Estimated by a model fitted to DFT

{"compound": "Pnma Nb2C(100) on P4/mbm YB4(110)", "method": "ML-r2SCAN+rVV10", "work of separation (WoS) [J m-2]": 3.69}
{"compound": "tetragonal MoO2(101) on monoclinic Sr2B2O5(101)", "method": "ML-r2SCAN+rVV10", "remark": "this method failed a lab check: work of separation", "work of separation (WoS) [J m-2]": 1.1}
{"compound": "Fm-3m PbS(110) on P63/mmc InGaO3(11-20)", "method": "ML-r2SCAN+rVV10", "work of separation (WoS) [J m-2]": 0.91}
{"compound": "orthorhombic Rh2S3(010) on orthorhombic Rh2O3(001)", "method": "ML-r2SCAN+rVV10", "work of separation (WoS) [J m-2]": 1.67}